## LaIn7Te12 (space group C2/m), Sr incorporated on the La sublattice
an ML model of the study of a defect (r2SCAN+rVV10, against HSE06's band edges) results
remark: further charges may be stable
formation energy of the defect with the Fermi level at mid-gap, under growth conditions that favour it: 0.45 eV

## ZrP2S6 (space group R3), vacant S site, in the growth that favours it most
ML-r2SCAN+rVV10 with HSE06 band edges results
remark: further charges may be stable
formation energy ΔEf with the Fermi level at the center of the bandgap: 0.91 eV

## CaMg2AsP (space group P3m1), interstitial Au, in the growth that favours it most
ML-r2SCAN+rVV10 with HSE06 band edges results
remark: further charges may be stable
formation energy ΔEf with the Fermi level at the center of the bandgap: 1.64 eV

## ZnSiN2 (space group Pna21), Ga incorporated on the Si sublattice
an ML model of the study of a defect (r2SCAN, against HSE06's band edges) results
remark: further charges may be stable
formation energy of the defect with the Fermi level at mid-gap, under growth conditions that favour it: 0.97 eV

## SrZnAsF (space group P4/nmm), Bi incorporated on the F sublattice, in the growth that favours it most
ML-r2SCAN with HSE06 band edges results
remark: further charges may be stable
formation energy ΔEf with the Fermi level at the center of the bandgap: 4.25 eV

## CaCdMo2CO10 (space group Pbcm), interstitial H, in the growth that favours it most
ML-r2SCAN with HSE06 band edges results
remark: further charges may be stable
formation energy ΔEf with the Fermi level at the center of the bandgap: 0.20 eV

## ZnAlSbSe (space group R3m), Se-on-Sb antisite defect, in the growth that favours it most
ML-r2SCAN with HSE06 band edges results
remark: further charges may be stable
formation energy ΔEf with the Fermi level at the center of the bandgap: 0.44 eV

## SrCN2 (space group R-3m), La on Sr's site, in the growth that favours it most
ML-r2SCAN with HSE06 band edges results
remark: further charges may be stable
formation energy ΔEf with the Fermi level at the center of the bandgap: -0.37 eV

## LiGaW2O8 (space group P2/c), N incorporated on the O sublattice, in the growth that favours it most
ML-r2SCAN with HSE06 band edges results
remark: further charges may be stable
formation energy ΔEf with the Fermi level at the center of the bandgap: 2.71 eV

## Bi9Sb5Os3S22 (space group P-1), P incorporated on the S sublattice, in the growth that favours it most
ML-r2SCAN+rVV10 with HSE06 band edges results
remark: further charges may be stable
formation energy ΔEf with the Fermi level at the center of the bandgap: 0.77 eV

## Cu2Al2TeSe3 (space group C2), P incorporated on the Se sublattice, in the growth that favours it most
ML-r2SCAN with HSE06 band edges results
remark: further charges may be stable
formation energy ΔEf with the Fermi level at the center of the bandgap: 0.50 eV

## Bi2S3 (space group Pnma), S on Bi's site, in the growth that favours it most
ML-r2SCAN+rVV10 with HSE06 band edges results
remark: further charges may be stable
formation energy ΔEf with the Fermi level at the center of the bandgap: 1.01 eV

## In2GeTe (space group I-42d), Ta incorporated on the In sublattice, in the growth that favours it most
ML-r2SCAN+rVV10 with HSE06 band edges results
remark: further charges may be stable
formation energy ΔEf with the Fermi level at the center of the bandgap: 2.93 eV

## Ba3Sr3Sb2N2 (space group P63/mmc), Ga incorporated on the N sublattice, in the growth that favours it most
ML-r2SCAN+rVV10 with HSE06 band edges results
remark: further charges may be stable
formation energy ΔEf with the Fermi level at the center of the bandgap: 2.76 eV

## CsLiLaSeS2 (space group R-3m), vacant Cs site, in the growth that favours it most
ML-r2SCAN+rVV10 with HSE06 band edges results
remark: further charges may be stable
formation energy ΔEf with the Fermi level at the center of the bandgap: 0.91 eV

## Ag2VO2(AsO4) (space group P-1), Rh incorporated on the vanadium sublattice, in the growth that favours it most
ML-r2SCAN with HSE06 band edges results
remark: further charges may be stable
formation energy ΔEf with the Fermi level at the center of the bandgap: 2.04 eV